| Formula | Symmetry | Method | ε″ (interband, 0.5 eV) |
|---|---|---|---|
| As2CoS6 | R3m | ML-r2SCAN+rVV10 | 16.9 |
| Sr2V3Cr3Ga8Cu | P4/mmm | ML-r2SCAN | 32.8 |
| ErIr2Si2 | I4/mmm | ML-r2SCAN | 22.7 |
| ordered Hf0.2Ti0.8Ir | P2_12_12_1 | ML-r2SCAN | 66 |
| Al2Au9Ge | P4/mmm | ML-r2SCAN | 101 |
| Ti2MoS3 | Immm | ML-r2SCAN | 55 |
| Y2MgPd3In4 | P-4m2 | ML-r2SCAN | 80 |
| Zr5NiFe2 | Pbam | ML-r2SCAN | 88 |
| Sc3Zr4VN8 | R-3m | ML-r2SCAN | 59 |
| SrAu4Si2 | I4/mmm | ML-r2SCAN | 37.3 |
| Al2VBiPd2Pb2 | P1 | ML-r2SCAN | 44.4 |
| MgSc4Ga5Co3 | P4/mmm | ML-r2SCAN | 51 |
| GaAu3 | Cm | ML-r2SCAN | 89 |
| Y2SrAu4Mo3 | P-4m2 | ML-r2SCAN | 53 |
| YAl7 | Fm-3m | ML-r2SCAN | 145 |
| Y3Ag3SnGe2 | P-6m2 | ML-r2SCAN | 14.9 |
| PbNb6Te8 | P-3 | ML-r2SCAN | 14.6 |
| Zn2PdP | Cmcm | ML-r2SCAN | 22.6 |
| NbCo9Al2 | P4/mmm | ML-r2SCAN | 64 |
| Y2RuTi2 | P4/mbm | ML-r2SCAN | 56 |
| ZrTiZn3Ga4Ag | R-3m | ML-r2SCAN | 43.7 |
| Mg4ZrAl2Si7Au2 | P2_1/m | ML-r2SCAN | 30.8 |
| CuAu2Zn | I4/mmm | ML-r2SCAN | 34.2 |
| La2Sc6AlCu7Ru | Amm2 | ML-r2SCAN | 88 |
| ordered Ti5Ge0.5Si2.5 | I422 | ML-r2SCAN | 67 |
| MnGe4Te3 | P4/mmm | ML-r2SCAN | 50 |
| Nb4WMn5 | P4/mmm | ML-r2SCAN | 20.9 |
| Ni2RhP | Cmcm | ML-r2SCAN | 66 |
| Zr4Sc8In3Ni9 | P4mm | ML-r2SCAN | 62 |
| MgZn4Ir2Pt3 | P-1 | ML-r2SCAN | 65 |
| CaRu4B4 | P42/n | ML-r2SCAN | 46 |
| Ti4Nb2Cu3Si6 | P4/mbm | ML-r2SCAN | 60 |